Machine-learning estimates, not calculations

* 4H-SiC, As_Si-Mg_C pair: estimated HSE06 binding energy (positive if they attract) (As_Si(+1) + Mg_C(+1) → As_Si–Mg_C(+2)) 0.51 eV
* wurtzite GaN [P63mc], Be_Ga substitution next to substitutional Y on the Ga sublattice: ML-predicted HSE06 association energy for Be_Ga(-1) + Y_Ga(0) → Be_Ga–Y_Ga(-1) 0.2 eV